Compound	Space group	Case	Method	Result
FeP4O11	P21/c	at 300 K	ML-DFT (r2SCAN)	lattice thermal conductivity κ_pure of isotopically pure material 1.36 W m-1 K-1
copper magnesium aluminum selenide CuMg₂AlSe₄	Pmn2₁	-	ML-DFT (r2SCAN)	average LTC at 300 K excluding isotope scattering, from r2SCAN Boltzmann transport calculations 4.8 W m-1 K-1
Ba₂SrB₂O₆	R-3m	300 K	ML-DFT (r2SCAN)	lattice thermal conductivity κ_pure of isotopically pure material 1.36 W m-1 K-1
Ba₂SiSe₄	P2₁/c	300 K	ML-r2SCAN+rVV10	lattice thermal conductivity κ_pure of isotopically pure material 0.55 W m-1 K-1
Hg₃ZnBeMg₃S₄O₄	Pmc2₁	temperature: 300	ML-r2SCAN+rVV10	average LTC at 300 K excluding isotope scattering, from r2SCAN Boltzmann transport calculations 1.75 W m-1 K-1
Al₂MgAs₂O₇	R-3c	temperature: 300	ML-DFT (r2SCAN)	average LTC at 300 K excluding isotope scattering, from r2SCAN Boltzmann transport calculations 8.9 W m-1 K-1
RhAs₂O₆	C2/m	300 K	ML-DFT (r2SCAN)	lattice thermal conductivity κ_pure of isotopically pure material 33 W m-1 K-1
thallium neodymium selenide TlNdSe₂	R-3m	-	ML-r2SCAN+rVV10	average LTC at 300 K excluding isotope scattering, from r2SCAN Boltzmann transport calculations 1.48 W m-1 K-1